Machine-learning estimates for known or invented materials (not calculations)

Calculations on a neutral missing Ta atom in TaCr₂Se₆ [#12] (in the tantalum-rich limit) with ML-r2SCAN+rVV10 yield an E_form of 5.2 eV.
Calculations on a substitutional Al impurity at the Ge site in germanium oxide [#136] with ML-HSE06 hybrid DFT (remark: further charges may be stable) yield an acceptor level (0/-1) above E_v of 0.3 eV.
With ML-HSE06 hybrid DFT, we obtain for Ra3TiSn2O9 [P-3m1] an electronic part of the relative permittivity (ε_el) of 4.5.
With an ML model of the study of a defect (r2SCAN, against HSE06's band edges), we obtain for a substitutional N impurity at the O site in yttrium pyrogermanate [#227] (remark: further charges may be stable) a defect formation energy at mid-gap under the most favorable growth conditions of 2.7 eV.
Calculations on a dilute Al solute in La [Fm-3m] with ML-r2SCAN meta-GGA yield a dissolution energy from the elemental solute of -0.6 eV.
Calculations on a (023)-oriented surface of Ru₁₃Ge₂ [#2] with ML-RPBE yield a γ_surf of 1.9 J m-2.
Calculations on Li2SiO3 [Cmc21] (at 300 K) with ML-r2SCAN meta-GGA yield a κ_lat without phonon-isotope scattering of 14 W m-1 K-1.
Calculations on a film of amorphous Al₀.₅Si₀.₅O₁.₂₇N₀.₃₂ on ML WS₂ with ML-r2SCAN with hybrid band edges (remark: a learned potential made the glass; this method failed a lab check) yield a conduction band offset (Al₀.₅Si₀.₅O₁.₂₇N₀.₃₂ relative to WS₂) of 2.0 eV.
With ML-r2SCAN+U, we obtain for SnMn₂MgO₆ [#146] (absolute temperature 300 K) a κ_lat without phonon-isotope scattering of 9 W m-1 K-1.
With ML-r2SCAN+rVV10 and PBEsol+U, we obtain for LaFeAgTe₃ [#8] a static dielectric constant κ of 19.
With ML-r2SCAN meta-GGA, we obtain for Sr8Sc2HgPb4Au [C2/m] an ω_p of 1.4 eV.
With ML-r2SCAN meta-GGA, we obtain for Y6V3Zn2Ag9 [P-4] a shear elastic modulus of 28 GPa.